Output of a DFT surrogate for materials that may not exist.

At the ML-r2SCAN meta-GGA level, Ba2SrCrO6 (space group C2/m) shows a density of states effective mass for electrons of 2.5 mₑ. At the ML-r²SCAN shifted to the HSE06 gap level, SrCaTi2N4 (space group P4mm) shows a real part of the complex refractive index at 589 nm of 2.9.